| Formula | Space group | Method | Bulk modulus K [GPa] |
|---|---|---|---|
| Li20Al4H7F25 | R3 | ML-DFT-r2SCAN | 51.1 |